Machine-learning estimates, not calculations

Formula  Symmetry  Case  Theory  Result
silicon  -  1NN complex of substitutional In on the Si site with a single Pd atom replacing Si  ML-HSE06  binding energy of the pair in charge state 0 0.99 eV
α-quartz SiO2  -  interstitial Li atom directly beside P on the Si sublattice  estimated HSE06  binding energy of the pair in charge state 0 2.1 eV
A-type La2O3  -  complex of substitutional zirconium on the lanthanum sublattice and interstitial nitrogen  ML-estimated HSE06  energy released by the reaction Zr_La(+1) + N_i(+3) → Zr_La–N_i(+4) 0.62 eV
monoclinic Ga2O3  -  Mo occupying one Ga site next to one Si atom in place of a host O atom  surrogate HSE06  complex binding energy with E_F at mid-gap 0.1 eV
α-Al2O3  -  Hf on Al's site next to interstitial Cr  estimated HSE06  binding energy (positive if they attract) (Hf_Al(-1) + Cr_i(-1) → Hf_Al–Cr_i(-2)) 1.53 eV
wurtzite AlN  P63mc  substitutional Hf on the Al site adjacent to one As atom in place of a host N atom  ML-estimated HSE06  binding energy of the pair in charge state +1 0.06 eV
rhombohedral LaAlO3  -  nearest-neighbor pair of a Co_i interstitial and S substituting for O  ML-predicted HSE06  binding energy (positive if they attract) (S_O(0) + Co_i(+1) → S_O–Co_i(+1)) 0.3 eV
monoclinic ZrO2  P21/c  nearest-neighbour pair of one Mo atom in place of a host Zr atom and the V_O defect  ML-predicted HSE06  Fermi-level-dependent binding energy at the host's own trapped hole's level -0.57 eV
monoclinic HfO2  -  Nb_Hf-F_i pair  surrogate HSE06  binding energy for Nb_Hf(-1) + F_i(-1) → Nb_Hf–F_i(-2) -0.03 eV
zinc-blende GaP  -  complex of a vacancy on the Ga site and a Ni atom at an interstitial site  ML-estimated HSE06  binding energy (positive if they attract) (v_Ga(-1) + Ni_i(0) → v_Ga–Ni_i(-1)) 2.15 eV
zinc-blende ZnSe  F-43m  empty Se lattice site immediately neighbouring the O-on-Se substitution  ML-HSE06  energy released by the reaction O_Se(0) + v_Se(+2) → O_Se–v_Se(+2) 0.22 eV
4H-SiC  P63mc  nearest-neighbor pair of P replacing a C atom and In on the C site  surrogate HSE06  binding energy (Fermi level at the conduction band's bottom) 0.25 eV
InGaZnO4  P2/m  nearest-neighbour pair of Be at a site normally held by Ga and Hf occupying one In site, an ordered alloy  ML-estimated HSE06  pair binding energy for a Fermi level at mid-gap 0.4 eV
HfZrO4  Pc  nearest-neighbor pair of a Cr_i interstitial and substitutional Y on the Zr sublattice, an ordered alloy  surrogate HSE06  binding energy (positive if they attract) (between neutral defects) 3.53 eV
Cu2O  Pn-3m  complex of Re on the Cu sublattice and substitutional Si on the Cu site at nearest-neighbour separation  ML-HSE06  pair binding energy at total charge 0 0.61 eV
bromellite (BeO)  -  K_i defect next to Fe occupying one Be site  ML-predicted HSE06  binding energy (attraction positive) for Fe_Be(-1) + K_i(+1) → Fe_Be–K_i(0) 1.27 eV
ZrSiO4  I41/amd  Cu on Si's site next to interstitial Fe  ML-estimated HSE06  binding energy evaluated at the valence band's top 0.75 eV
BN  F-43m  Sb in place of one B atom paired with a K interstitial  surrogate HSE06  complex binding energy, Sb_B(+2) + K_i(+1) → Sb_B–K_i(+3) -1.36 eV
tetragonal SrTiO3  I4/mcm  F on O's site next to K on Sr's site  ML-predicted HSE06  neutral binding energy 3.01 eV
zinc-blende InP  F-43m  substitutional Y on the In site and As on the In sublattice side by side  ML-predicted HSE06  binding energy (Fermi level at the conduction band's bottom) 0.22 eV
cassiterite (SnO2)  -  Be at a site normally held by Sn in the first coordination shell of substitutional As on the O site  ML-predicted HSE06  neutral binding energy 3.92 eV
beta-Si3N4  -  nearest-neighbor pair of substitutional Mg on the Si sublattice and substitutional I on the N sublattice  ML-predicted HSE06  binding energy for E_F pinned at the valence band's top 2.54 eV
zinc-blende CdTe  F-43m  Te vacancy paired with an extra, interstitial Li atom  estimated HSE06  complex binding energy for total charge +1 0.34 eV
In0.5Ga0.5As, with In and Ga in alternate (001) planes (the real alloy is mostly random)  -  complex of one F atom in an interstitial position and a single Ga vacancy at nearest-neighbour separation  ML-predicted HSE06  binding energy of the -1 complex 1.27 eV
zinc-blende AlAs  F-43m  Na occupying one Al site immediately neighbouring Be occupying one Al site  ML-estimated HSE06  energy lowering upon pairing, Be_Al(-1) + Na_Al(-1) → Be_Al–Na_Al(-2) -0.05 eV
C  Fd-3m  Sn replacing a C atom beside Ga on the C site  ML-estimated HSE06  binding energy (positive if they attract) (Ga_C(+1) + Sn_C(0) → Ga_C–Sn_C(+1)) 3.21 eV
α-quartz GeO2  P3121  Mg on Ge's site next to interstitial vanadium (V, which isn't a vacancy)  ML-estimated HSE06  binding energy for Mg_Ge (q = 0) + vanadium_i (q = +2) -> (Mg_Ge-vanadium_i) (q = +2) (energy released on pairing) 1.62 eV
anatase TiO2  -  substitutional Sn on the Ti site immediately neighbouring substitutional W on the Ti site  estimated HSE06  pair binding energy (Sn_Ti(0) + W_Ti(+2) → Sn_Ti–W_Ti(+2)) 0.04 eV
bixbyite In2O3  -  S_O-Si_O pair  surrogate HSE06  binding energy (positive if they attract) (S_O(+2) + Si_O(+6) → S_O–Si_O(+8)) -1.99 eV
2H-MoS2  -  complex of substitutional In on the Mo sublattice and Se on the S site  ML-predicted HSE06  binding energy with pair and constituents neutral -0.03 eV
wurtzite GaN  P63mc  first-neighbour pair formed by Ni substituting for Ga and P on the N sublattice  ML-predicted HSE06  charge-neutral pair binding energy 0.8 eV
2H-WSe₂  -  vanadium interstitial adjacent to a copper interstitial  ML-HSE06  binding energy (> 0 is attractive) for Cuᵢ⁰ + vanadiumᵢ⁰ ⇌ (Cuᵢ-vanadiumᵢ)⁰ 0.64 eV